Estimated by a model fitted to DFT

orthorhombic CuTe (001)/hexagonal WC (10-10) interface
functional: ML-predicted r2SCAN+rVV10
work per unit area to separate the interface into two free surfaces: 0.6 J m⁻²

TaN (10-10) (P-62m)/full-Heusler Co<sub>2</sub>FeAl (111) interface
functional: ML-predicted r2SCAN+rVV10
work per unit area to separate the interface into two free surfaces: 3.9 J m⁻²